Read every value below as a machine-learned estimate of what the stated method would give, not as a calculation or measurement. Some random noise has been added.

Turning to the Ag(111)/α-MoB-type MoB(110) interface after the addition of 8.9 atoms of H per square nanometre (remark: not checked against measurements), the surrogate r2SCAN work of adhesion (energy per area to part the interface into relaxed surfaces, leaving the impurity where the energy is lower) amounts to 1.1 J/m².
The predicted film-substrate work of separation (including relaxation, with the impurity remaining on the surface where it is more stable) for the Pd(111)/MoO2(-101) (tugarinovite structure) interface after the addition of 1.1e15 O atoms per square centimetre (remark: not checked against measurements), using surrogate r2SCAN, is 0.3 J/m².
System: rock salt-type TiN(110) covered first with F at a dose of 1.1e15 cm^-2 and then with In(101) (remark: not checked against measurements); functional: surrogate r2SCAN; relaxed separation energy per unit area: 0.5 J/m².
With surrogate r2SCAN+rVV10, the relaxed separation work (lower of the values for leaving the impurity on the film or on the substrate) for the Pd(001)-on-MoO2(100) (tugarinovite structure) interface carrying 9.7 atoms of Al per square nanometre (remark: this method has passed no lab check, and failed one on pairs that react) is 2.6 J/m2.
Property: interfacial work of separation; system: Al(001) in contact with Al2O3(0001) (corundum structure) across an interface containing an amount of C equivalent to 2/3 ML (remark: not checked against measurements); surrogate r2SCAN value: about 1.1 J/m2.
Property: work of separation after relaxation; system: the interface between Ni(001) and rock salt-type MgO(001) containing an amount of B equivalent to 0.85 ML (remark: this method failed a lab check: a work of adhesion's change between two substrates); surrogate r2SCAN+rVV10 value: 1.60 J/m2.
Next is the Au(111)/rock salt-type KCl(001) interface with 5.1 F atoms per square nanometre (remark: not checked against measurements), where surrogate r2SCAN puts the relaxed work of separation (cost per unit area of detaching the film, with the impurity on the more favourable face) at about 0.4 J/m2.
Note on W(110)/TiC(001) (rock salt structure) with an amount of H equivalent to 1/3 ML between film and substrate (remark: not checked against measurements): work of separation after relaxation with surrogate r2SCAN is 2.77 J/m2.
The entry for an interface holding 1/4 ML of F between Mg(0001) and W-ended WC(0001) (tungsten carbide structure) (remark: this method has passed no lab check, and failed one on pairs that react) records the surrogate r2SCAN+rVV10 relaxed work of separation (impurity left on the energetically preferred surface) as 2.5 J/m².
This section concerns the In(101)/Ta2O5(111) (B-type pentoxide structure) junction incorporating S at 0.90 monolayer coverage (remark: this method failed a lab check: a work of adhesion's change between two substrates), whose relaxed work of adhesion in surrogate r2SCAN+rVV10 is 0.4 J/m².
As for AgMg(110) bonded to rhombohedral MoB2-type MoB2(10-14) with 4.3e14 atoms/cm² of O in between (remark: this method has passed no lab check, and failed one on pairs that react), the impurity-modified work of separation with surrogate r2SCAN+rVV10 comes out at 1.9 J/m2.
The predicted relaxed work of separation (impurity left on the energetically preferred surface) for the interface between In(101) and orthorhombic perovskite-type LaGaO3(120) containing F at 1/3 monolayer coverage (remark: not checked against measurements), using surrogate r2SCAN, is about 1.0 J/m².
Our surrogate r2SCAN+rVV10 estimate of the relaxed work of separation (impurity left on the energetically preferred surface) for an overlayer of Cu3Au(111) on CrB-type VB(101) with C at 3.0 atoms per nm² at the buried interface (remark: this method has passed no lab check, and failed one on pairs that react) is 3.0 J/m2.
